KPTeO6 in P312 by ML-DFT-r2SCAN -> formation energy -1.7 eV per atom
Ca2YAgSe4 in P2/m, (011) surface by ML-r2SCAN+rVV10 -> ionization potential 5.0 eV
Li2Mg4ScRhF16 in P21 by ML-r2SCAN+U -> shear modulus μ 41 GPa
V(110) in contact with Li2O(111) by ML-r2SCAN+rVV10 (remark: this method failed a lab check) -> interface separation energy 0.8 J/m²
Na2W2O7 in P-1 by ML-DFT-HSE06 (remark: without LO-TO splitting) -> ω_max(Γ) 1000 cm^-1
BaMg2Bi2(10-11) [P-3m1]/AgAlO2(11-20) [P63/mmc] interface by ML-r2SCAN+rVV10 with HSE06 band edges -> valence-band offset (BaMg2Bi2 minus AgAlO2) 2.6 eV
a-Y26.8Pb16.5O56.7 by ML-r2SCAN with HSE06's shift (remark: a learned potential made the glass; this method failed a lab check) -> estimated Tauc gap energy ET 3.0 eV
Ca2MgO3 in Pmn21, (210) surface, from the bulk band edges by ML-DFT-r2SCAN -> ionization potential 4.5 eV
La7Sc17B4Te7Se in P63/mmc by an ML model of the bands' velocities (r2SCAN, with PBEsol's spin-orbit correction) -> ħω_p (r²SCAN) 1.6 eV
ordered Na0.8Li0.2At in R-3m by ML-r2SCAN+rVV10 (remark: without LO-TO splitting) -> ω_max(Γ) 203 cm^-1
ZnGeN2(010) [Pna21]/K2S3(010) [Cmc21] interface by ML-r2SCAN+rVV10 with HSE06 band edges -> valence-band offset (ZnGeN2 minus K2S3) -0.5 eV
monolayer ZrS2 on Mg(0001) by ML-r2SCAN+rVV10 with HSE06 band edges (remark: this method failed a lab check) -> Ec − EF at the interface 0.3 eV
amorphous gallium-germanium-sulfur (12 at.% Ga, 15 at.% Ge and 73 at.% S) by ML-r2SCAN+D3 (remark: a learned potential made the glass) -> estimated energy gap excluding band tails 2.0 eV
ordered InAs0.2P0.8 in R3m, (11-23)-oriented surface by ML-r2SCAN+rVV10 -> ionization potential 5.2 eV
Bi2Se3 in Pnma, migration of the bismuth vacancy, ion charge: 3, path: the easiest by ML-HSE06 on a learned potential's paths -> E_mig 1.1 eV
Ga2AsSb(001) covered by PtTe2 by ML-DFT-r2SCAN -> interfacial energy 0.5 J/m²
GaP/In0.5Al0.375Ga0.125P on In0.5Ga0.5P0.5Sb0.5(001) by ML-HSE06 with spin–orbit coupling (remark: this method failed a lab check) -> valence-band offset (GaP minus In0.5Al0.375Ga0.125P) 0.4 eV
SiOS in Pnma by ML-DFT-r2SCAN -> shear modulus μ 17 GPa
EuCoSi in Pnma by ML-DFT-r2SCAN -> estimated Eg 0.0 eV
AlSb(110) [F-43m]/CuGaS2(101) [I-42d] interface by ML-r2SCAN+rVV10 with HSE06 band edges -> valence-band offset (AlSb minus CuGaS2) 0.6 eV
CuAu(101) in contact with Re-terminated ReB2(0001) by ML-r2SCAN+rVV10 (remark: this method failed a lab check) -> interface separation energy 3.6 J/m²
Nd12In4Co4Te21S7 in Imm2 by ML-DFT-r2SCAN -> valence-band hole effective mass 1.9 mₑ
SrNd2NiO5 in Immm, (015)-oriented surface by ML-r2SCAN+U -> specific surface energy 1.0 J/m²
NaAlTeS in C2/c by ML-r2SCAN+rVV10 (remark: without LO-TO splitting) -> ω_max(Γ) 474 cm^-1